formula; symmetry; theory; c-axis refractive index at 589 nm
LuYB2O6; R-3, #148; ML-r2SCAN shifted to the HSE06 gap; 1.75
ZnAcIO6; P312, #149; ML-r2SCAN shifted to the HSE06 gap; 1.86
CuK2IBr6; I4/mmm, #139; ML-r2SCAN+rVV10 shifted to the HSE06 gap; 1.99
LaGd2Zn2Cr3O14; I-4; ML-r2SCAN+U shifted to the HSE06 gap; 2.40
Ge6BiAs5O20; P-4, #81; ML-r2SCAN shifted to the HSE06 gap; 1.88
NaInSeS; I212121; ML-r2SCAN+rVV10 shifted to the HSE06 gap; 2.31
GaBiS; Pnma, #62; ML-r2SCAN shifted to the HSE06 gap + spin-orbit coupling; 3.65
Hg5SiO4; Pnnm; ML-r2SCAN shifted to the HSE06 gap; 2.95
CuBS2; Pmc2_1, #26; ML-r2SCAN+rVV10 shifted to the HSE06 gap; 2.92
MgLiKSe2; I-4m2, #119; ML-r2SCAN shifted to the HSE06 gap + spin-orbit coupling; 2.13
SnZn2K4Si; Amm2, #38; ML-r2SCAN shifted to the HSE06 gap + spin-orbit coupling; 4.25
Tl3Mn3P8Br3O24; P2_1/m, #11; ML-r2SCAN+rVV10 shifted to the HSE06 gap; 1.77
Bi2KCsTe2S2; I4_1/amd, #141; ML-r2SCAN shifted to the HSE06 gap + spin-orbit coupling; 3.61
In6Ba7SF30; R-3, #148; ML-r2SCAN shifted to the HSE06 gap; 1.63
GaMnLa3Se7; P6_3, #173; ML-r2SCAN shifted to the HSE06 gap; 2.91
Y2SrSi2S8; Cc, #9; ML-r2SCAN shifted to the HSE06 gap; 2.36
WTbO4; Pbam, #55; ML-r2SCAN shifted to the HSE06 gap; 2.39
La2LuO4Cl; P4/mmm, #123; ML-r2SCAN shifted to the HSE06 gap; 1.98
AuBiSrTe3; P2_1/m, #11; ML-r2SCAN+rVV10 shifted to the HSE06 gap; 4.48
In2CaGeN4; I-42m, #121; ML-r2SCAN shifted to the HSE06 gap; 2.53
WTlOBr4; P6_3, #173; ML-r2SCAN+U+rVV10 shifted to the HSE06 gap; 2.64
Cr2MnCuO6; P1, #1; ML-r2SCAN+U shifted to the HSE06 gap; 3.05
Tl2Hg3F8; C2/m; ML-r2SCAN shifted to the HSE06 gap; 1.84
InF; Cmcm, #63; ML-r2SCAN+rVV10 shifted to the HSE06 gap; 3.19